| crystal | space group | method | density of states at the Fermi level [per eV per atom] |
|---|---|---|---|
| Ca2Cu2BiSb | Pm | ML-r²SCAN+rVV10 | 0.0205 |